Rough figures, taken from calculations and perturbed at random.

In the case of B on N's site next to a vacancy of N in h-BN (P63/mmc) (remark: B_N–v_N(-2) has rearranged away from the named sites; B_N–v_N(-3) has rearranged away from the named sites; B_N–v_N(-3) may not be converged; at or just beyond a band edge in HSE06), the transition level below conduction band (-2/-3) from approximate PBE0 is -0.10 eV.
Method: approximate HSE; property: transition level below conduction band (+7/+5); structure: the complex formed by C at the O position and an interstitial H atom in monoclinic HfO2 (remark: C_O–H_i(+7) may not be converged; C_O–H_i(+5) may not be converged); value: about 4.59 eV.
In the case of the complex formed by C at the O position and Sc at the Zr position in baddeleyite (O2Zr) (remark: C_O–Sc_Zr(+3) has rearranged away from the named sites), the transition level below conduction band (+5/+3) from approximate HSE is about 2.53 eV.
The approximate HSE transition level below conduction band (0/-2) for the complex formed by Na at the Ca position and Y at the Ca position in fluorite CaF2 (remark: the host may rearrange around Na_Ca–Y_Ca(-2)) is -0.1 eV.
What does approximate HSE give for the transition level below conduction band (+1/0) of Hf on Al's site next to Sr on La's site in rhombohedral LaAlO3 (R-3c)? 4.60 eV.
In approximate HSE, the transition level below conduction band (+2/+1) associated with the complex formed by F at the O position and Ti at the Hf position in HfO4Zr (Pc, chemically ordered alloy) is about 5.4 eV.
Method: approximate HSE; property: transition level below conduction band (-1/-2); structure: the complex formed by Li at the Al position and Y at the Al position in 2H-AlN; value: 4.1 eV.
